In place of calculations or measurements, all entries below give a machine-learned model's estimate of what the named method would yield. Some random noise has been added.

ML-HSE association energy (> 0 is attractive) for neutral pair from neutral constituents for P on Si's site next to S on Ge's site in zinc-blende SiGe (F-43m, an ordered alloy): 1.2 eV.
For the association energy (positive = bound) for neutral defects for the Na$_{i}$–Mg$_{Ge}$ complex in zinc-blende SiGe (an ordered alloy), the ML-HSE value is about 2.0 eV.
When Li incorporated on the Si sublattice adjacent to a vanadium interstitial in zinc-blende SiGe (atomically ordered alloy) is treated with ML-HSE, the association energy for neutral pair from neutral constituents (positive if bound) is 2.48 eV.
Within ML-HSE, the E_bind for neutral defects (positive if bound) for O on Ge's site next to interstitial Cu in diamond-cubic Ge (Fd-3m) comes to 1.72 eV.
ML-HSE puts the capture energy (drop in energy on adding one neutral interstitial to the neutral cluster) for the complex formed when interstitial B joins the CV cluster in diamond-cubic Ge (Fd-3m) at about 4.9 eV.
Question: For a cluster of one Mg and three C substituted next to a vacancy in elemental silicon-I, what is the cluster binding energy (isolated neutral vacancy and dopants minus the neutral cluster) in ML-HSE? Answer: 4.6 eV.
When a dopant-vacancy complex of composition BV in diamond cubic Si (Fd-3m, #227) after capturing an extra Mn atom between lattice sites is treated with ML-HSE, the sequential binding energy (energy with which the preformed neutral cluster holds one further neutral interstitial) is 4.15 eV.
The table lists the ML-HSE pairing energy (neutral defects, > 0 is attractive) for the In-Sn pair (In_Si–Sn_Si) in diamond cubic elemental silicon as 0.3 eV.
Checked the ML-HSE interstitial-to-cluster binding energy for a monovacancy with one C substituted in its first shell in diamond-cubic Ge (Fd-3m) after capturing Cr at an interstitial site (remark: all defects neutral) and got 4.6 eV.
In ML-HSE, the total complex binding energy (summed formation energies of the neutral constituents minus that of the neutral cluster) associated with the Al3BiV complex in α-Ge is about 3.5 eV.
In the ML-HSE description of As replacing Ge next to Au in an interstitial position in zinc-blende Si0.5Ge0.5 (ordered alloy phase), the binding energy Eb (neutral pair from neutral constituents, positive means attraction) is 0.38 eV.
The ML-HSE incremental binding energy (separate cluster and interstitial minus the combined complex, all neutral) for a single Al interstitial added to a vacancy with two N on neighbouring lattice sites in Si-I is about 4.0 eV.
For C at an interstitial site trapped by a vacancy with three Te on neighbouring lattice sites in silicon-I (remark: all defects neutral), we find the ML-HSE incremental interstitial binding energy to be about 1.0 eV.
For a pair made of a F substitutional and a Cl substitutional (F_Ge–Cl_Ge) in Ge, we find the ML-HSE complex binding energy (positive = bound) for neutral defects to be about 2.2 eV.
For reference, the ML-HSE incremental binding energy (separate cluster and interstitial minus the combined complex, all neutral) for one Ru atom in an interstitial position trapped by the vacancy-centred C3V cluster in Si-I is about 3.0 eV.
For the total binding energy (energy released on assembling the neutral cluster from isolated neutral defects) of a dopant-vacancy complex of composition SiSnV in diamond-cubic germanium (Fd-3m, #227), ML-HSE yields about 1.01 eV.
If you need the binding energy Eb for neutral pair from neutral constituents (positive = bound) for a defect pair of H replacing Si and Zr replacing Si in zinc-blende Si₀.₅Ge₀.₅ (an ordered alloy), ML-HSE gives about 1.9 eV.
